Estimates, from a fitted model

For each compound: ML-estimated band gap energy [eV]; ML-estimated room-temperature thermal conductivity [W/(m K)]; ML-estimated ΔH_f [eV/atom]; ML-estimated highest optical phonon frequency [cm⁻¹]
Ba2AsSbS5 is 1.95 0.71 -1.24 400
YSb2Te4Br is 0.67 0.77 -0.68 180
PHg3 is 0.63 6.9 0.03 250
Gd(InTe2)3 is 0.70 0.64 -0.71 190
BaNaF2.4Pt0.6 is 2.56 8.0 -2.99 390
Sn0.8B0.2O2 is 3.85 12.5 -2.05 1100
Al0.9Ga0.1P (P63mc) is 2.55 22.4 -0.76 470
SrNb2Ge2O11 is 3.46 2.03 -2.60 980